Estimated by a model fitted to DFT

HfO2 (P21/c), interstitial Pd diffusion, monoclinic, charge +2
functional: surrogate r2SCAN
migration barrier: 3.68 eV